| Compound | Symmetry | System | Theory | Remark | Result |
|---|---|---|---|---|---|
| single-layer α-In2Se3 (octahedral In down) supported on Re(0001) | - | - | ML-r2SCAN+rVV10 with HSE06 band edges | this method failed a lab check | electron Schottky barrier -0.2 eV |
| Au2MgSnSe2S2 | P-1, triclinic | Al substituting for Sn, Δμ at the growth limit of lowest defect ΔHf | ML-r2SCAN with HSE06 band edges | further charges may be stable | formation energy (EF = Eg/2) 0.6 eV |
| LaGa0.75Sc0.25O3/PbTiO3 on KTaO3(001) | - | - | an ML model of a dielectric-dependent hybrid + SOC | this method failed a lab check | valence-band edge of the first layer above that of the second layer -1.1 eV |
| HfAuGa2 | P4/mmm, tetragonal | - | ML-r2SCAN | - | Drude plasma energy ħΩ_p 5.8 eV |
| Sr6V2CoO12 | Cmcm, orthorhombic | single Co ↔ V site swap, charge: 0 | ML-r2SCAN+U | - | energy cost of swapping two nearby atoms 1.0 eV |
| FeMoF6 | Fm-3m | - | ML-r2SCAN+U | - | electron effective mass m* 5 m_e |
| R-3m RbSmO2(0001)/I-42d CaGeN2(001) | - | - | ML-r2SCAN+rVV10 with HSE06 band edges | 4f levels left out | valence-band edge of the film above that of the substrate 1.8 eV |
| Be6SiB6O17 | C2/c, monoclinic | - | ML-HSEsol | - | ion-clamped dielectric constant 2.9 |